compound	symmetry	system	functional	remark	result
MgRuZn	P$\bar{3}$1m	-	ML-r²SCAN	-	least unscreened plasma energy over polarisations 3.0 eV
La2MnNi4P3	P-4m2	-	ML-r²SCAN	-	bulk over shear modulus 2.1
C$_{2}$GaInV$_{4}$	P$\bar{6}$m2	-	ML-r²SCAN	-	mean sound speed 4.6 km/s
Bi$_{2}$NiTe$_{4}$	Fm$\bar{3}$m	-	ML-r²SCAN	-	formation energy with spin-orbit coupling -0.1 eV/atom
InP$_{3}$Si	Pnma	Se$_\text{P}$ center	ML-HSE06	further charges may be stable	transition level below conduction band (+1/0) 0.0 eV
Ba$_{3}$Ga$_{22}$Si$_{8}$Y$_{3}$	P$\bar{3}$m1	-	ML-r²SCAN	-	Poisson ratio 0.27
CoCuLa$_{2}$Mg	P2$_{1}$/m	-	ML-r²SCAN	-	reflectance (550 nm) 59 %
Mg3Be2Cu6Sn3Te14	P-1	Sn vacancy, in the growth that favours it most	ML-r2SCAN+rVV10 with HSE06 band edges	further charges may be stable	formation energy with Fermi level at valence band top (charge +2) 2.0 eV